Estimates only: a machine-learned model predicted what each named method would give, and no value below is a calculation or measurement. Some random noise has been added.

The best-site segregation energy (interface minus semiconductor interior) that ML-estimated r2SCAN assigns to an interstitial Ru atom at the plane of contact between La (fcc) and SiGe(110) (remark: an idealized interface) is about -1.5 eV.
ML-estimated r2SCAN predicts the interface segregation energy (lowest-energy interface site minus semiconductor bulk site) for Se on a host lattice site at an interface site in the Ir2Si/SiGe(110) stack (remark: an idealized interface) to be -1.55 eV.
The ML-estimated HSE06 number for the association energy (energy released on pairing, with all species neutral) of the nearest-neighbour configuration of W substituting for Si and Br on the Si sublattice in SiGe, ordered as zinc blende (the real alloy is random) is 1.80 eV.
ML-estimated r2SCAN segregation energy (dopant energy at the best interface site minus that inside the semiconductor) for an extra Cl atom between lattice sites placed at the TiAl (L10)-on-Si(111) interface (remark: an idealized interface): -2.9 eV.
What does ML-estimated r2SCAN+rVV10 give for the work of separation after relaxation of Pt(111) on Ti-ended Ti2AlC(0001) (211 MAX structure) with F impurities at 7.1e14 cm⁻² where the two meet (remark: this method has passed no lab check, and failed one on pairs that react)? 1.8 J/m2.
In the ML-estimated HSE06 description of a single O atom replacing C and the Bi-on-C substitution side by side in 3C-SiC, the neutral binding energy (referenced to the two isolated neutral defects, positive if pairing is favoured) is 0.0 eV.
